Surrogate-model predictions

film of La2O3 (0001) [P-3m1] on Sr4P2O (110) [I4/mmm] by ML-estimated r²SCAN+rVV10 -> work of separation per unit area 0.55 J/m²
film of Y4C5 (100) [Pbam] on ZnS (10-10) [P63mc] [4H polytype] by ML-estimated r²SCAN+rVV10 (remark: this method failed a lab check: work of separation) -> work of separation per unit area 1.81 J/m²
film of ZrAl3 (001) [I4/mmm] on NiSb2 (010) [Pnnm] by ML-estimated r²SCAN+rVV10 -> work of separation per unit area 2.07 J/m²
film of NbIr (100) [P4/mmm] on BaCu2Se2 (001) [Pnma] by ML-estimated r²SCAN+rVV10 (remark: this method failed a lab check: work of separation) -> work of separation per unit area 3.27 J/m²